Estimates for ideal, clean interfaces

At the surrogate r²SCAN+rVV10 level, I4/mcm Zr2Si(001) on P63/mmc Tc(0001) shows a work of separation of 4.32 J/m². At the surrogate r²SCAN+rVV10 level, Re(10-11) on SrCaSi(001) (remark: this method failed a lab check: work of separation) shows a work of separation of 2.49 J/m². At the surrogate r²SCAN+rVV10 level, P63/m Nb3Se4(10-10) on P213 RuGe(110) (remark: this method failed a lab check: work of separation) shows a work of separation of 1.58 J/m². According to surrogate r²SCAN+rVV10, Cu3Al(001) on ZrNi3(10-11) has a work of separation of 4.07 J/m². At the surrogate r²SCAN+rVV10 level, a Ni(001) coating on rhombohedral perovskite-structured LaAlO3(11−20) (remark: this method failed a lab check: a work of adhesion's change between two substrates) shows a work of separation of 1.61 J/m². According to surrogate r²SCAN+rVV10, Sn(100) on rhombohedral GeTe(11-20) (remark: this method failed a lab check: work of separation) has a work of separation of 0.69 J/m². At the surrogate r²SCAN+rVV10 level, SrF2(110) on tetragonal PbTiO3(210) shows a work of separation of 1.04 J/m². According to surrogate r²SCAN+rVV10, InGaP2(001) [zincblende (100)] on BaSnO3(100) has a work of separation of 1.57 J/m². According to surrogate r²SCAN+rVV10, V(100) on MgWO4(010) (remark: this method failed a lab check: work of separation) has a work of separation of 1.93 J/m². According to surrogate r²SCAN+rVV10, Mo2GaC(10-12) on NiCl2(0001) (remark: this method failed a lab check: work of separation) has a work of separation of 0.56 J/m². According to surrogate r²SCAN+rVV10, Pt(110) on NiSi2(110) has a work of separation of 4.5 J/m². According to surrogate r²SCAN+rVV10, Pbam Ti9Se2(010) on Pa-3 MgTe2(100) (remark: this method failed a lab check: work of separation) has a work of separation of 1.66 J/m².